Surrogate-model predictions

1. Pm-3m HoTl(100) on I4/mcm Mo2B(101): estimated r²SCAN+rVV10 work of interfacial separation 3.8 J m⁻²
2. tetragonal HfH₂(101) on a tetragonal SrO₂(001) substrate: estimated r²SCAN+rVV10 (remark: this method failed a lab check: work of separation) work of interfacial separation 0.7 J m⁻²
3. cubic Rb₂Te(111) on a cubic BaF₂(111) substrate: estimated r²SCAN+rVV10 work of interfacial separation 0.2 J m⁻²
4. tetragonal TaP(001) on a tetragonal AgAlS₂(101) substrate: estimated r²SCAN+rVV10 (remark: this method failed a lab check: work of separation) work of interfacial separation 2.6 J m⁻²
5. rhombohedral Ni₃Se₂(112̄0) on a hexagonal MnSb(101̄0) substrate: estimated r²SCAN+rVV10 work of interfacial separation 2.3 J m⁻²
6. cubic PrMg(100) on a hexagonal ScB₂(101̄1) substrate: estimated r²SCAN+rVV10 work of interfacial separation 2.2 J m⁻²
7. cubic LaH₂(111) on a cubic Pd₃Sn(100) substrate: estimated r²SCAN+rVV10 work of interfacial separation 2.9 J m⁻²
8. Fd-3m HfMo2(111) on P6/mmm ZrB2(10-11): estimated r²SCAN+rVV10 work of interfacial separation 4.8 J m⁻²
9. monoclinic Ir₄Si₅(001) on a TaN(101̄0) (P6̄2m) substrate: estimated r²SCAN+rVV10 work of interfacial separation 3.7 J m⁻²
10. tetragonal Mo₂N(001) on an orthorhombic BaCu₂Se₂(100) substrate: estimated r²SCAN+rVV10 (remark: this method failed a lab check: work of separation) work of interfacial separation 2.1 J m⁻²
11. Pnma GdScO3(100) on F-43m SiC(110): estimated r²SCAN+rVV10 work of interfacial separation 2.7 J m⁻²
12. tetragonal Ti₅Se₄(110) on a hexagonal MoTe₂(0001) substrate: estimated r²SCAN+rVV10 (remark: this method failed a lab check: work of separation) work of interfacial separation 0.4 J m⁻²
13. trigonal TiTe₂(0001) on an orthorhombic HfSi(001) substrate: estimated r²SCAN+rVV10 work of interfacial separation 1.2 J m⁻²
14. hexagonal La(0001) on a monoclinic TaS₃(101̄) substrate: estimated r²SCAN+rVV10 work of interfacial separation 2.6 J m⁻²
15. cubic Al(110) on a tetragonal NdOBr(001) substrate: estimated r²SCAN+rVV10 (remark: this method failed a lab check: work of separation) work of interfacial separation 0.3 J m⁻²
16. tetragonal GeO₂(101) on a cubic Na₂S(111) substrate: estimated r²SCAN+rVV10 work of interfacial separation 0.5 J m⁻²
17. rhombohedral Ti₅Al₂C₃(0001) on a cubic V(111) substrate: estimated r²SCAN+rVV10 work of interfacial separation 4 J m⁻²
18. cubic NbRh₃(100) on a cubic HfB₁₂(111) substrate: estimated r²SCAN+rVV10 work of interfacial separation 5.7 J m⁻²
19. CuAu(101) on O-ended PtCoO2(0001) (delafossite structure): estimated r²SCAN+rVV10 (remark: this method has passed no lab check, and failed one on pairs that react) work of separation (WoS) 2.6 J m⁻²
20. Ti(0001) coating on Ni₂Si(210): estimated r²SCAN+rVV10 (remark: this method has passed no lab check, and failed one on pairs that react) work of separation (WoS) 4.7 J m⁻²
21. cubic Co(100) on an orthorhombic BiGaO₃(001) substrate: estimated r²SCAN+rVV10 (remark: this method failed a lab check: work of separation) work of interfacial separation 1.3 J m⁻²
22. P6222 TaGe2(0001) on P63/mmc Zr(0001): estimated r²SCAN+rVV10 work of interfacial separation 4 J m⁻²
23. P63/mmc PtSn(10-11) on Fm-3m CoSi2(110): estimated r²SCAN+rVV10 work of interfacial separation 2.8 J m⁻²
24. hexagonal Hf₂S(0001) on a rhombohedral HgIn(101̄4) substrate: estimated r²SCAN+rVV10 work of interfacial separation 2.8 J m⁻²